Estimates for ideal, clean interfaces

Calculations on a NbSe₂ (0001)/Ga (111) junction with estimated r²SCAN+rVV10 yield an interface separation energy of 1.1 J/m^2.
With estimated r²SCAN+rVV10, we obtain for a Ni₂Ge (001)/MgWO₄ (110) junction (remark: this method failed a lab check: work of separation) an interface separation energy of 1.4 J/m^2.
Calculations on an Ir₃Ge₇ (100)/Cu₂CdSiTe₄ (001) junction with estimated r²SCAN+rVV10 (remark: this method failed a lab check: work of separation) yield an interface separation energy of 1.1 J/m^2.
Calculations on Ibam Ba2ZnAs2(010) on I-42d CuInSe2(110) with estimated r²SCAN+rVV10 yield an interface separation energy of 0.7 J/m^2.
With estimated r²SCAN+rVV10, we obtain for Fm-3m Pb(111) on Pn-3m Cu2O(111) (remark: this method failed a lab check: work of separation) an interface separation energy of 1.2 J/m^2.
With estimated r²SCAN+rVV10, we obtain for a cubic ZnS (110)/K₂Se (110) junction an interface separation energy of 0.7 J/m^2.
Calculations on a Mg₂Sn (110)/BaSnO₃ (110) junction with estimated r²SCAN+rVV10 yield an interface separation energy of 1.8 J/m^2.
Calculations on Im-3m W(100) on Pm-3m TiRe(100) with estimated r²SCAN+rVV10 yield an interface separation energy of 9.7 J/m^2.
Calculations on a HoHg (111)/SrAg₅ (0001) junction with estimated r²SCAN+rVV10 yield an interface separation energy of 2.1 J/m^2.
Calculations on a cubic CuI (110)/Cu₂SiS₃ (010) junction with estimated r²SCAN+rVV10 yield an interface separation energy of 0.2 J/m^2.
Calculations on a Zr₂Ni (101)/SnSe (010) [Cmcm] junction with estimated r²SCAN+rVV10 (remark: this method failed a lab check: work of separation) yield an interface separation energy of 2.1 J/m^2.
Calculations on Fm-3m LaSe(100) on I-43d Y2C3(100) with estimated r²SCAN+rVV10 yield an interface separation energy of 1.3 J/m^2.
Calculations on a GaP (110)/SiGe (110) junction with estimated r²SCAN+rVV10 yield an interface separation energy of 2.6 J/m^2.
Calculations on a TaAs (001)/ZrH₂ (101) junction with estimated r²SCAN+rVV10 yield an interface separation energy of 3 J/m^2.
Calculations on Cu3Au(111) on VSi-ended V3Si(001) (A15 structure) with estimated r²SCAN+rVV10 (remark: this method has passed no lab check, and failed one on pairs that react) yield a work of interfacial separation per unit area of 3.5 J/m^2.
Calculations on a BaZnOS (010)/CaUO₄ (011̄2) junction with estimated r²SCAN+rVV10 yield an interface separation energy of 0.8 J/m^2.